Estimates, from a fitted model

For each compound: ML-estimated volume per atom [Å³]; ML-estimated thermal expansion coefficient [10⁻⁶/K]; ML-estimated thermal conductivity [W/(m K)]
Ba0.9Eu0.1Sb2Se4 (P21/c, no. 14) | 29.4 17.2 0.61
H3Ba2NbAs4 | 22.7 17.4 2.35
P8Ag3 | 19.48 9.4 2.07
Er2BaGe3O10 | 14.35 5.7 1.94
CaMoSiO5 | 11.90 8.7 4.97
Na2ZnSi2Se6 | 25.3 16.7 0.93
Cs3P2Cl9 (P-3m1, no. 164) | 30.7 38.1 0.51
H8WC3N1.8Eu0.2Cl4O2 | 13.65 23.7 1.85
Ca5CuTl3 | 28.8 22.7 22.0
ReNi3F7 | 11.82 13.5 3.28
Sr0.6Ba2.4TiRuO7 | 14.14 10.9 1.50
Mg(SH)Br | 19.35 20.8 2.27
CsSe18C14O40 | 15.18 29.8 2.15
CuHgTeCl | 26.0 16.4 0.64
BaGe2O5 | 14.06 9.7 2.95
BaSc0.08B0.92PO5 | 13.01 10.8 2.94